Estimates, from a fitted model

# ML-estimated volume per atom [Å³]; ML-estimated thermal conductivity [W/(m K)]; ML-estimated bulk modulus B [GPa]
RbEuSn3AsSe9 is 29.5, 0.52, 25
ScCr5S8 is 17.35, 2.14, 80
MnNiCoSb is 13.81, 16.5, 130
AlNiRhO₄ is 10.03, 6.0, 200
Mn2CoSbO6 is 10.93, 3.80, 170
Pd₂GeP₄O₁₄ is 12.95, 5.7, 43
CsTa₃CuO₉ is 13.75, 2.17, 120
GaSe₄Cl₄ is 29.6, 0.84, 10
Ba₁₇Tb₁₆Zn₈Pt₄O₅₇ is 14.80, 1.35, 130
Ba₂MnFe₂HO₉ is 13.16, 1.83, 90
Li₃V₅H₂₄S₂₆ [P1̄] is 16.47, 1.45, 13
Na0.16Fe1.84N is 10.47, 7.5, 180
RbCe₀.₉₄Nb₀.₀₆SeS is 31.1, 1.24, 38
BaCa(FeO₂)₂ is 14.04, 2.72, 100
CrFeS4Cl [P4/nmm] is 20.1, 2.33, 32
Li₀.₈₅Yb₀.₁₅ is 24.4, 36.4, 14
Ba2FeOF6 [Cc] is 14.86, 1.36, 54
KCrSi is 24.2, 5.7, 31
BaInPd₅ is 18.87, 27.0, 110
Sm2GeS5 is 21.9, 1.37, 68
HfSn₀.₉₄Pb₀.₀₆ is 22.0, 9.1, 110
ZrHg₃Te₂Br₆ is 32.1, 0.357, 18
BaCoIn₃ is 25.0, 6.6, 51
BaW₆O₁₀ is 12.02, 4.38, 200
HoAu₂Ge₂ is 19.11, 19.5, 110
LaAgSn₀.₀₂Pb₀.₉₈ is 27.2, 1.40, 59
SnH₂C₃S is 15.20, 2.49, 13
Zr₀.₈₅Ti₀.₁₅As₁.₄Te₀.₅ is 20.5, 3.01, 100
SbH₆ON₃ is 9.84, 2.01, 19
Fe2AgSe2 is 18.69, 1.56, 53
SnCF₇ is 14.19, 1.57, 12
BH₄C₆I₃N₂O is 16.91, 1.83, 11